These calculated values have been blurred a little, so none is exact.

We report the approximate HSE E_seg (relative to bulk GaAs) for Ge in place of Al or Ga at the interface of Al0.5Ga0.5As on GaAs(001) (1.56×10¹⁴ per cm²) as about 0.0 eV.
Going by approximate HSE, the E_seg (relative to bulk GaN) for carbon substituted for nitrogen at the interface of AlN grown on GaN(0001) (2.85×10¹⁴ per cm²) should be -0.05 eV.
In approximate r²SCAN, the E_seg (relative to bulk In0.25Ga0.75N) associated with bismuth substituted for nitrogen at the interface of In0.25Ga0.75N grown on GaN(0001) (2.85×10¹⁴ per cm²) is about 0.0 eV.
Note that the approximate r²SCAN E_seg (relative to bulk GaAs) for S replacing As or P at the interface of In0.5Ga0.5P grown on GaAs(001) (1.56×10¹⁴ per cm²) is about -0.20 eV.
Approximate r²SCAN | an interfacial Tl_Ge or Tl_Si defect in the Ge/Si(110) heterostructure (0.8×10¹⁴ per cm²) | ΔE_seg (bulk Si → interface) | about -0.4 eV
For the E_seg (relative to bulk In0.5Ga0.5P) for Cd substituting for Al, Ga or In at the In0.5Al0.5P/In0.5Ga0.5P(001) interface (1.55×10¹⁴ per cm²), the approximate HSE value is -0.01 eV.
In this work, the E_seg (relative to bulk Si0.75Ge0.25) for Sb in place of Ge or Si at the interface of Si0.75Ge0.25 on Si(110) (0.6×10¹⁴ per cm²) (remark: the alloy is an ordered stand-in) at the approximate r²SCAN level is about 0.05 eV.
[approximate r²SCAN] The E_seg (relative to bulk AlN) for sulfur substituted for nitrogen at the interface of AlN grown on GaN(0001) (2.85×10¹⁴ per cm²) is -0.6 eV.
For Mn replacing Al or Ga at the interface of AlN grown on GaN(0001) (2.85×10¹⁴ per cm²) (remark: a nearly equal site gives another shift), the approximate r²SCAN E_seg (relative to bulk GaN) is -0.07 eV.
In the approximate r²SCAN description of an interfacial Pb_Ge or Pb_Si defect in the Ge/Si(110) heterostructure (1.59×10¹⁴ per cm²), the ΔE_seg (bulk Si → interface) is -0.07 eV.
Estimated E_seg (relative to bulk In0.5Al0.5P) for the In0.5Al0.5P/In0.5Ga0.5P(001) heterojunction with an interfacial F interstitial (1.55×10¹⁴ per cm²) (approximate HSE): -0.1 eV.
